CsMgTaO4 (space group I-4) by ML-HSE06 hybrid DFT => predicted energy band gap 6.0 eV
LaScSeS2 (space group P42bc) by ML-HSE06 hybrid DFT => predicted energy band gap 1.6 eV
CoGaSn$_{2}$Nb (space group P4/mmm) by ML-HSE06 hybrid DFT => predicted energy band gap 0.0 eV
Co$_{3}$SnSe$_{4}$ (space group C2) by ML-HSE06 hybrid DFT => predicted energy band gap 0.7 eV
Au$_{8}$SbO$_{4}$(PO$_{4}$)$_{7}$ (space group C2) by ML-HSE06 hybrid DFT => predicted energy band gap 3.4 eV
KCd$_{4}$Ga$_{5}$S$_{12}$ (space group P1) by ML-HSE06 hybrid DFT => predicted energy band gap 3.0 eV
Sr$_{2}$SiTeSO$_{5}$ (space group P2/c) by ML-HSE06 hybrid DFT => predicted energy band gap 3.2 eV
Li8CaHf2MgO12 (space group Cc) by ML-HSE06 hybrid DFT => predicted energy band gap 4.4 eV
Ca2BiZnO5 (space group R3) by ML-HSE06 hybrid DFT => predicted energy band gap 1.0 eV
NbVO$_{4}$F$_{2}$ (space group P2$_{1}$/c) by ML-HSE06 hybrid DFT => predicted energy band gap 3.5 eV
C$_{7}$H$_{9}$FN$_{4}$O$_{4}$S (space group P$\bar{1}$) by ML-HSE06 hybrid DFT => predicted energy band gap 4.5 eV
Cs$_{3}$KLi$_{2}$(AsO$_{4}$)$_{2}$ (space group P$\bar{4}$) by ML-HSE06 hybrid DFT => predicted energy band gap 5.8 eV
K$_{3}$Mg$_{2}$NpSe$_{6}$ (space group C2/m) by ML-HSE06 hybrid DFT => predicted energy band gap 1.5 eV
SrV3NS4 (space group P2/m) by ML-HSE06 hybrid DFT => predicted energy band gap 0.9 eV
Co2P (space group P21212) by ML-HSE06 hybrid DFT => predicted energy band gap 0.0 eV
Rb$_{2}$PuO$_{4}$ (space group I4/mmm) by ML-HSE06 hybrid DFT => predicted energy band gap 2.5 eV